ML-DFT (r2SCAN) predicts that V2WRu in Fm-3m has an unscreened intraband plasma energy of 3.93 eV.
ML-DFT (r2SCAN) predicts that Ti₄NiPt in No. 97 has an unscreened intraband plasma energy of 2.45 eV.
ML-DFT (r2SCAN) predicts that RuPt2 in I4/mmm has an unscreened intraband plasma energy of 7.09 eV.
ML-DFT (r2SCAN) predicts that PdGa in No. 129 has an unscreened intraband plasma energy of 6.22 eV.
ML-DFT (r2SCAN) gives SrAcZnIn₄Ag₃ in No. 115 an unscreened intraband plasma energy of 4.91 eV.
ML-DFT (r2SCAN) gives Ti₉MnSi₆Sn₁₄ in No. 47 an unscreened intraband plasma energy of 2.89 eV.
ML-DFT (r2SCAN) gives Ta₈Si₇GeTe₈ in No. 119 an unscreened intraband plasma energy of 2.46 eV.
ML-DFT (r2SCAN) predicts that CaLa2Ag3 in P4/mmm has an unscreened intraband plasma energy of 4.25 eV.
ML-DFT (r2SCAN) gives Ba₂Mn₁₂Al₉Ge₂Ir₂₁ in No. 6 an unscreened intraband plasma energy of 2.63 eV.
ML-DFT (r2SCAN) gives Co3Ni3Rh2 in Pmmn an unscreened intraband plasma energy of 5.27 eV.
ML-DFT (r2SCAN) gives Ti₆Ag in No. 162 an unscreened intraband plasma energy of 2.36 eV.
ML-DFT (r2SCAN) predicts that V₄RhZn in No. 123 has an unscreened intraband plasma energy of 3.21 eV.
ML-r2SCAN+rVV10 predicts that Y₂Ni₂Al in No. 166 has an unscreened intraband plasma energy of 4.27 eV.
ML-DFT (r2SCAN) gives ZrSc3Al4 in Pmma an unscreened intraband plasma energy of 2.93 eV.
ML-DFT (r2SCAN) gives Sm₂Mg₂NpPt₄ in No. 65 an unscreened intraband plasma energy of 2.93 eV.
ML-DFT (r2SCAN) gives MgSc₇GeC₃ in No. 12 an unscreened intraband plasma energy of 1.93 eV.